Learned estimates of DFT results for possibly hypothetical materials (not first-principles results)

junction between InxGa1−xP (x = 0.75) and AlAs1−xSbx (x = 0.75), pseudomorphic on InP(001) by ML-HSE06 + spin-orbit coupling (remark: this method failed a lab check) => electron barrier from the first layer into the second 0.54 eV
Nb2SnO6 in R3m, no. 160, 300 K by ML-r2SCAN => isotopically pure lattice thermal conductivity 1.39 W/(m K)